Learned estimates of DFT results.

Calculations on AuGa2 on ZnO(10-10) with ML-r²SCAN yield an interfacial energy per unit area (γ_int) of 0.67 J/m^2. Calculations on Pr4Ti3Se (P2/c) with ML-r²SCAN yield a bulk elastic modulus of 48.8 GPa. With ML-HSEsol, we obtain for Li2MgAs3P (Pca21) (remark: without LO-TO splitting) a highest phonon wavenumber at q = 0 (without LO–TO splitting) of 451 cm-1. Calculations on Ag15CuTa15NbO48 (R3) with ML-DD-RSH-CAM with spin-orbit coupling yield an estimated bandgap of 3.14 eV.